Machine-learning estimates for real and hypothetical materials (not first-principles results):

Task: estimate the ML model of a dielectric-dependent hybrid + spin-orbit coupling result for the SrxPb1−xHfO3 (x = 0.5)/KTaxNb1−xO3 (x = 0.25) heterojunction, pseudomorphic on BaSnO3(001) (remark: this method failed a lab check).
Answer: valence-band offset (Sr0.5Pb0.5HfO3 minus KTa0.25Nb0.75O3) 0.52 eV